Estimates, from a fitted model

# ML-estimated energy gap [eV]
Ag2SrS2: 2.1
CdSi0.75Ge0.25As2: 1.3
SbSe0.85Te0.15I: 1.5
Sb2TeO6: 3.4
CoZnSO: 1.9
TlGeCl3: 3.7
Ba2As0.9Bi1.1Se5: 1.1
W2LaEuO9: 3.8